compound; space group; case; functional; remark; result
CoSmTe; Pmn2_1, no. 31; substitutional F impurity at the Te site (F_Te); ML-r²SCAN with HSE06 band edges; "further charges may be stable; 4f levels left out"; ε(+/0) − E_v 0.6 eV
a-HfMgBOxNy (Hf:Mg:B = 61:20:19, O:N = 75:25); -; -; ML-DFT (r2SCAN); a learned potential made the glass; ε_s 17
hexagonal MoC(10-10)/rhombohedral Ga2O3(0001); -; -; ML-r²SCAN+rVV10; this method failed a lab check; interfacial work of separation 0.9 J m-2
BaAu2SnS4; C222_1, no. 20; substitutional Al impurity at the Sn site (Al_Sn); ML-r²SCAN+rVV10 with HSE06 band edges; further charges may be stable; ε(0/−) − E_v 0.0 eV
Sr3SiS; Pnma; neutral S vacancy, S-rich; ML-DFT (r2SCAN); -; ΔE_f 5.3 eV
amorphous Hf55Si31Al14 oxide; -; -; ML-DFT (r2SCAN); a learned potential made the glass; ε_s 11
a-Si0.52Y0.28B0.2O1.76; -; -; ML-r²SCAN+rVV10; a learned potential made the glass; tensile modulus 72 GPa
rhombohedral ZnTiO3(0001)/cubic CoSn2(111); -; -; ML-r²SCAN+rVV10; this method failed a lab check; interfacial work of separation 0.9 J m-2
cubic RbCl(110)/tetragonal InGaSb2(100) [zincblende (110)] heterojunction; -; -; ML-r²SCAN+rVV10 with HSE06 band edges; -; valence band step from the substrate to the film -4.3 eV
Mn17Cd2Ge2I36; P-31m, no. 162; -; ML-r²SCAN+U; -; electron effective mass 1.0 m₀
Ba3ScSe4; C2/m; -; ML-r²SCAN+rVV10; -; bare plasma frequency ω_pl 2.3 eV
PtBi2/β-Ga2O3(010) stack; -; -; ML-r²SCAN with HSE06 band edges; this method failed a lab check; n-type SBH 0.9 eV
TiNb2N2; C2/c, no. 15; -; ML-DFT (r2SCAN); -; electrical resistivity at 300 K 50 μΩ·cm
monolayer MoTe2 on a PdBi2 electrode; -; -; ML-r²SCAN+rVV10; -; rigid work of separation 0.3 J m-2
ZrMoAl; Imma, no. 74; -; ML-DFT (r2SCAN); -; enthalpy of formation -0.3 eV atom⁻¹
Mg2IrO4; Pbam, no. 55; -; ML-r²SCAN, quasi-harmonic to first order; -; average linear CTE at 300 K (r2SCAN) 9 ×10⁻⁶ K⁻¹